Formula & Functional & Remark & Result \\
\hline
F-43m GaSb(110) on P63mc AlN(0001)A & ML-r2SCAN+rVV10 with HSE06 band edges & - & valence-band offset (GaSb minus AlN) 2.89 eV \\
tetragonal BaO₂ (001) deposited on cubic Ge (110) & ML-r2SCAN+rVV10 with HSE06 band edges & - & valence-band offset (BaO₂ minus Ge) -1.47 eV \\
4H-CdBr₂ (0001) [4H polytype] deposited on SiO₂ (110) (I4̄2d) & ML-r2SCAN+rVV10 with HSE06 band edges & - & valence-band offset (CdBr₂ minus SiO₂) 1.74 eV \\
cubic GaP (110) deposited on hexagonal MoTe₂ (0001) & ML-r2SCAN+rVV10 with HSE06 band edges & - & valence-band offset (GaP minus MoTe₂) -0.54 eV \\
cubic RbMnF₃ (100) deposited on trigonal BaZnO₂ (101̄0), lattice match 2 & ML-r2SCAN+rVV10 with HSE06 band edges & - & valence-band offset (RbMnF₃ minus BaZnO₂) -0.47 eV \\
trigonal Si₃N₄ (101̄0) deposited on cubic BaSnO₃ (110), lattice match 3 & ML-r2SCAN+rVV10 with HSE06 band edges & - & valence-band offset (Si₃N₄ minus BaSnO₃) 1.74 eV \\
cubic FeS₂ (100) deposited on cubic BaSnO₃ (100) & ML-r2SCAN+rVV10 with HSE06 band edges & - & valence-band offset (FeS₂ minus BaSnO₃) 0.05 eV \\
cubic Si (110) deposited on rhombohedral AgInO₂ (011̄2) & ML-r2SCAN+rVV10 with HSE06 band edges & - & valence-band offset (Si minus AgInO₂) 1.26 eV \\
monoclinic Al₂O₃ (100) deposited on antiferroelectric PbZrO₃ (001), lattice match 2 & ML-r2SCAN+rVV10 with HSE06 band edges & - & valence-band offset (Al₂O₃ minus PbZrO₃) -0.60 eV \\
TiO₂ (100) (P4₂/mnm) deposited on rhombohedral Sr₂NBr (101̄4) & ML-r2SCAN+rVV10 with HSE06 band edges & - & valence-band offset (TiO₂ minus Sr₂NBr) -2.41 eV \\
orthorhombic LaScO₃ (100) deposited on cubic LuNiSb (110) & ML-r2SCAN+rVV10 with HSE06 band edges & - & valence-band offset (LaScO₃ minus LuNiSb) -3.95 eV \\
tetragonal Ba₂PbO₄ (110) deposited on tetragonal Bi₂O₂Se (103) & ML-r2SCAN+rVV10 with HSE06 band edges & - & valence-band offset (Ba₂PbO₄ minus Bi₂O₂Se) -1.33 eV \\
Ia-3 Dy2O3(110) on R-3m KErS2(10-14) & ML-r2SCAN+rVV10 with HSE06 band edges & 4f levels left out & valence-band offset (Dy₂O₃ minus KErS₂) -1.74 eV \\
rhombohedral Ba₂PCl (0001) deposited on NaCl-type KI (100) & ML-r2SCAN+rVV10 with HSE06 band edges & - & valence-band offset (Ba₂PCl minus KI) 2.36 eV \\
Fm-3m LiF(100) on R3m InGaZnO4(11-20) & ML-r2SCAN+rVV10 with HSE06 band edges & - & valence-band offset (LiF minus InGaZnO₄) -2.98 eV \\
tetragonal Sr₄P₂O (001) deposited on B1 CdO (100) & ML-r2SCAN+rVV10 with HSE06 band edges & - & valence-band offset (Sr₄P₂O minus CdO) 1.41 eV \\
cubic Rb₂Se (111) deposited on orthorhombic Ca₃GeO (121), lattice match 2 & ML-r2SCAN+rVV10 with HSE06 band edges & - & valence-band offset (Rb₂Se minus Ca₃GeO) -3.09 eV \\
P-3m1 HfS2(0001) on Fm-3m LaN(100) & ML-r2SCAN+rVV10 with HSE06 band edges & - & valence-band offset (HfS₂ minus LaN) -1.08 eV \\
tetragonal Ba₃In₂O₆ (001) deposited on rhombohedral Cs₂O (101̄4) & ML-r2SCAN+rVV10 with HSE06 band edges & - & valence-band offset (Ba₃In₂O₆ minus Cs₂O) -1.07 eV \\
tetragonal BaO₂ (001) deposited on tetragonal SnO₂ (110) & ML-r2SCAN+rVV10 with HSE06 band edges & - & valence-band offset (BaO₂ minus SnO₂) 2.45 eV \\
monoclinic HfZrO₄ (001) [ferroelectric hafnia (100)] deposited on tetragonal SnO (001) & ML-r2SCAN+rVV10 with HSE06 band edges & - & valence-band offset (HfZrO₄ minus SnO) -3.71 eV \\
Pmc21 AlGaN2(100) [wurtzite (11-20)] on F-43m TmNiSb(110) & ML-r2SCAN+rVV10 with HSE06 band edges & 4f levels left out & valence-band offset (AlGaN₂ minus TmNiSb) -2.44 eV \\
t-ZrO₂ (001) deposited on palmierite-type Ba₃V₂O₈ (011̄5) & ML-r2SCAN+rVV10 with HSE06 band edges & - & valence-band offset (ZrO₂ minus Ba₃V₂O₈) -0.06 eV \\
cubic BaF₂ (111) deposited on rhombohedral ZnGeO₃ (0001) & ML-r2SCAN+rVV10 with HSE06 band edges & - & valence-band offset (BaF₂ minus ZnGeO₃) -2.04 eV \\